Surrogate-model predictions

ML-r2SCAN+rVV10 predicts that P21/c Bi2O3(10-1) on P21/c ZnAs2(100) has a W_sep of 0.59 J m-2.
ML-r2SCAN+rVV10 gives P21/c As2S3(010) covered by Fm-3m Mg2Sn(111) a W_sep of 0.61 J m-2.
ML-r2SCAN+rVV10 predicts that P41212 SiO2(101) covered by Fd-3m C(111) has a W_sep of 2.39 J m-2.
ML-r2SCAN+rVV10 predicts that I-43d Sc4C3(100) on I-42m Zr3GeO8(001) has a W_sep of 2.52 J m-2.
ML-r2SCAN+rVV10 gives Cmcm Pd3S(001) covered by P6/mmm YSi2(10-11) a W_sep of 2.66 J m-2.
ML-r2SCAN+rVV10 predicts that P63/mcm Nb5N6(10-10) on Pm-3m Sr3BiN(100) (remark: this method failed a lab check: work of separation) has a W_sep of 2.36 J m-2.
ML-r2SCAN+rVV10 predicts that I-4 Cu2ZnSnS4(001) covered by Pm-3m PdCu3(100) (remark: this method failed a lab check: work of separation) has a W_sep of 1.73 J m-2.
ML-r2SCAN+rVV10 predicts that Pm-3m ZrRh3(111) covered by Pm-3m NiAl(110) has a W_sep of 4.01 J m-2.
ML-r2SCAN+rVV10 gives the ReB2(10−10)–In(101) interface (remark: this method has passed no lab check, and failed one on pairs that react) a W_sep of 2.52 J m-2.
ML-r2SCAN+rVV10 predicts that P-3m1 SiTe2(0001) covered by Pnma NiSi(001) has a W_sep of 1.21 J m-2.
ML-r2SCAN+rVV10 gives R-3m SrSn2As2(0001) covered by Pm-3m ErMg(100) a W_sep of 1.81 J m-2.
ML-r2SCAN+rVV10 gives P-4m2 AlInP2(001) [zincblende (100)] covered by P-6m2 WC(10-10) (remark: this method failed a lab check: work of separation) a W_sep of 1.29 J m-2.